Estimated by a model fitted to DFT

formula & system & theory & remark & result \\
\hline
monoclinic HfO$_2$ & complex of Al incorporated on the Hf sublattice and N at an interstitial site (Al$_\text{Hf}$–N$_\text{i}$) & ML-predicted HSE06 hybrid DFT & - & pair binding energy for (Al$_\text{Hf}$–N$_\text{i}$)$^{4-}$ formed from Al$_\text{Hf}^{-}$ + N$_\text{i}^{3-}$ (energy released on pairing) -0.15 eV \\
4H-SiC & complex of Cr incorporated on the C sublattice and P incorporated on the Si sublattice (CrC–PSi) & surrogate HSE06 hybrid DFT & shallow levels aren't counted & (2+/+) CTL above the VBM 0.84 eV \\
θ-Al$_2$O$_3$ & Ba–vacancy pair moving on the Al sublattice, net charge -4 & estimated HSE06 hybrid DFT & - & migration barrier 3.01 eV \\